Pa$\bar{3}$ MgTe$_2$ (100)/Fm$\bar{3}$m NiO (100) stack; ML-r²SCAN+rVV10 with HSE06 band edges; valence band offset ΔE$_v$ (positive if lower in the substrate) 0.42 eV
R3m KNO$_3$ (11$\bar{2}$0)/Fdd2 Ba$_3$P$_4$ (010) stack; ML-r²SCAN+rVV10 with HSE06 band edges; valence band offset ΔE$_v$ (positive if lower in the substrate) -4.21 eV